Learned estimates of DFT results for possibly hypothetical materials (not simulated directly):

ML-r2SCAN+rVV10 gives melt-quenched amorphous Bi₂₀.₆Zr₁₆.₂O₆₃.₂ (remark: a learned potential made the glass) a volumetric mass density of 7.24 g/cm^3. ML-DFT (r2SCAN) gives PbGeNpO6 [P-31c] a CBM effective mass of 12.8 mₑ. ML-DFT (r2SCAN) gives the TbCdSc₂(111) surface [P4/mmm] an electron work function of 3.49 eV. ML-hybrid DFT (HSE06) gives SrRh₂Br₁₁ [I4/mcm] a predicted Eg of 0.00 eV. ML-HSE06 + spin-orbit coupling predicts that the junction between Hg₀.₂₅Mg₀.₇₅S₀.₅₆₂₅Te₀.₄₃₇₅ and InₓGa₁₋ₓAs (x = 0.625), pseudomorphic on GaSb(001) (remark: this method failed a lab check) has a VBM of Hg₀.₂₅Mg₀.₇₅S₀.₅₆₂₅Te₀.₄₃₇₅ relative to In₀.₆₂₅Ga₀.₃₇₅As of -0.80 eV. ML-r2SCAN+rVV10 predicts that the tetragonal BiOBr(001)/cubic C(111) interface (remark: this method failed a lab check) has an ideal work of separation (W_sep) of 0.58 J m-2. ML-DFT (r2SCAN) predicts that Na₂LaPuO₆ [R3̄] has a CBM effective mass of 12.5 mₑ. ML-r2SCAN+rVV10 gives C₂₄H₁₆Cl₂Cu₂N₂O₂ [P1̄] an effective mass of holes of 12.4 mₑ. ML-r2SCAN+rVV10 predicts that the ZrSnSe₄(010) surface [Cmc2₁] has an E_vac − E_VBM of 5.38 eV. ML-DFT (r2SCAN) predicts that the Ba₃CoIr₂O₉(101̄) surface [C2/m] has a DFT-r2SCAN adsorption energy of atomic hydrogen of -1.21 eV. ML-DFT (r2SCAN) gives TiV₅W₂ [I4/mmm] an enthalpy of formation of 0.00 eV per atom. ML-DFT (r2SCAN) gives the Mg₂GaYO₅(010) surface [Ima2] an E_vac − E_VBM of 6.38 eV. ML-r2SCAN with hybrid band edges gives an a-Y₂O₃/Si₃Ge stack (remark: a learned potential made the glass; this method failed a lab check) a conduction band offset (CBO, Y₂O₃ minus Si₃Ge) of 1.77 eV. ML-DFT (r2SCAN) gives LaOsSbS₆ [P312] an effective mass of holes of 1.78 mₑ. ML-DFT (r2SCAN) gives CaGe₄O₉ [P321] (calculated at 300 K) a kL (no isotope scattering) of 1.94 W/(m·K). ML-r2SCAN+rVV10 gives melt-quenched amorphous Hf₂₁.₈Si₁₃.₄O₅₃.₈N₁₁ (remark: a learned potential made the glass) a Young's modulus of 127 GPa.